Predictions of a model fitted to DFT for possibly hypothetical materials.

Compound; Functional; Remark; Result
non-crystalline Hf-doped In₂O₃ (4 cation % Hf); ML-r2SCAN+rVV10; a learned potential made the glass; Young's modulus 111 GPa
cubic SiGe(110)/α-Mg₃Sb₂(0001) heterointerface; ML-r2SCAN+rVV10 with HSE06 band edges; -; valence offset (film less substrate) 0.18 eV